Estimates for ideal, clean interfaces

Im-3m Ta(110) on Pa-3 CuS2(110) was studied in ML-estimated r2SCAN+rVV10, where its interfacial work of separation equals 4.3 J m⁻². ScPd3(111) on a Ti5Si4(001) substrate was studied in ML-estimated r2SCAN+rVV10, where its interfacial work of separation equals 3.3 J m⁻². Within ML-estimated r2SCAN+rVV10, the copper(111)/dititanium nitride (101) (anti-rutile type) interface (remark: this method has passed no lab check, and failed one on pairs that react) is found to have an interfacial work of separation of 2.8 J m⁻². Within ML-estimated r2SCAN+rVV10, Ta3Al2C(100) on a niobium diselenide (0001) substrate is found to have an interfacial work of separation of 1.9 J m⁻². silver(110) on a Sc5Ge3(10-11) substrate was studied in ML-estimated r2SCAN+rVV10, where its interfacial work of separation equals 2.2 J m⁻². Within ML-estimated r2SCAN+rVV10, AuSn4(001) on a CsCuO(110) substrate (remark: this method failed a lab check: work of separation) is found to have an interfacial work of separation of 0.4 J m⁻². divanadium carbide (111) on a hafnium carbide (100) substrate was studied in ML-estimated r2SCAN+rVV10, where its interfacial work of separation equals 3.6 J m⁻². Cu2MgSiS4(010) on a strontium disulfide (100) substrate was studied in ML-estimated r2SCAN+rVV10, where its interfacial work of separation equals 0.9 J m⁻². F-43m CuI(110) on Pnma SrY2O4(001) was studied in ML-estimated r2SCAN+rVV10, where its interfacial work of separation equals 0.6 J m⁻². Within ML-estimated r2SCAN+rVV10, hexagonal cobalt(0001) on a GaO2H(100) substrate (remark: this method failed a lab check: work of separation) is found to have an interfacial work of separation of 0.8 J m⁻². Within ML-estimated r2SCAN+rVV10, SrGa4(101) on a germanium selenide (100) substrate (remark: this method failed a lab check: work of separation) is found to have an interfacial work of separation of 0.8 J m⁻². NdCd(110) on a V2MoO8(010) substrate was studied in ML-estimated r2SCAN+rVV10 (remark: this method failed a lab check: work of separation), where its interfacial work of separation equals 3.5 J m⁻². ScAlN2(010) [wurtzite (10-10)] on a KPrO2(10-14) substrate was studied in ML-estimated r2SCAN+rVV10, where its interfacial work of separation equals 1.1 J m⁻². bismuth ruthenate (111) on an ε-GaSe(0001) substrate was studied in ML-estimated r2SCAN+rVV10 (remark: this method failed a lab check: work of separation), where its interfacial work of separation equals 0.6 J m⁻². Within ML-estimated r2SCAN+rVV10, Ti6Ge5(010) on a scandium nitride (100) substrate (remark: this method failed a lab check: work of separation) is found to have an interfacial work of separation of 1.5 J m⁻². titanium(III) oxide (11-20) on a ZrCoBi(110) substrate was studied in ML-estimated r2SCAN+rVV10 (remark: this method failed a lab check: work of separation), where its interfacial work of separation equals 1.6 J m⁻². Pm-3m ErMg(110) on I4/mmm La2BiO2(101) was studied in ML-estimated r2SCAN+rVV10, where its interfacial work of separation equals 1.9 J m⁻². R-3m RbDyO2(0001) on P-3m1 MgI2(0001) was studied in ML-estimated r2SCAN+rVV10, where its interfacial work of separation equals 0.2 J m⁻². Within ML-estimated r2SCAN+rVV10, platinum(111) on a Co2FeSi(110) substrate is found to have an interfacial work of separation of 4.7 J m⁻². the yttrium(0001)/niobium pentoxide (111) (B-type pentoxide type) interface was studied in ML-estimated r2SCAN+rVV10 (remark: this method failed a lab check: a work of adhesion's change between two substrates), where its interfacial work of separation equals 3.8 J m⁻². Within ML-estimated r2SCAN+rVV10, V3B2(100) on a Ca4Sb2O(001) substrate (remark: this method failed a lab check: work of separation) is found to have an interfacial work of separation of 1.7 J m⁻². Cr(110) on BeO(10−10) (wurtzite structure) was studied in ML-estimated r2SCAN+rVV10 (remark: this method failed a lab check: a work of adhesion's change between two substrates), where its interfacial work of separation equals 1.4 J m⁻². Pt2Si3(0001) on a MnGa(001) substrate was studied in ML-estimated r2SCAN+rVV10, where its interfacial work of separation equals 3.5 J m⁻². Fm-3m LiCl(100) on R-3m Sr2NBr(10-11) was studied in ML-estimated r2SCAN+rVV10, where its interfacial work of separation equals 0.4 J m⁻².